Estimates for ideal, clean interfaces

Within ML-estimated r²SCAN+rVV10, Cd (0001) on a Li2O (111) (antifluorite structure) substrate (remark: this method failed a lab check: a work of adhesion's change between two substrates) is found to have a work of interfacial separation per unit area of 0.46 J/m^2. a film of SrPd5 (0001) (P6/mmm) on MgB9N (0001) (R-3m) was studied in ML-estimated r²SCAN+rVV10 (remark: this method failed a lab check: work of separation), where its interface separation energy equals 3.93 J/m^2. a film of Sb (0001) (R-3m) on MgCl2 (0001) (P-3m1) was studied in ML-estimated r²SCAN+rVV10 (remark: this method failed a lab check: work of separation), where its interface separation energy equals 0.2 J/m^2. Within ML-estimated r²SCAN+rVV10, a film of DyH2 (110) (Fm-3m) on Sm (0001) (P63/mmc) is found to have an interface separation energy of 1.69 J/m^2.